amorphous Ge24As21Se44S11 by ML-r2SCAN+rVV10 (remark: a learned potential made the glass) => Young's modulus 19.1 GPa
monolayer SnS on AuAl2(111) by ML-r2SCAN+rVV10 with HSE06 band edges (remark: this method failed a lab check) => electron barrier 0.85 eV